At the ML-r²SCAN+rVV10 level, Ru(0001)/GaN(11−20) (remark: this method failed a lab check) shows a work of separation of 2.46 J/m².
At the ML-r²SCAN+rVV10 level, AgMg(110)/Pt2Si(101) (remark: this method failed a lab check) shows a work of separation of 2.49 J/m².